Estimates, from a fitted model

# ML-estimated energy gap [electron-volts]; ML-estimated volume per atom [Å³]
Zn0.09Mg0.91Ga2O4: 5.34 10.2
C0.24Li2.76CaMnN3: 1.49 11.3
Tl2InAlTe4: 1.05 32
Cu2CdO2: 2.00 13.4
Cs2AgBi0.1Sb0.9Cl6: 2.69 31
Cd0.91Zn0.09O: 2.59 12.9
Al9CuH8Br2N2 [#2]: 1.89 14.5
HGe2N3: 3.90 11.3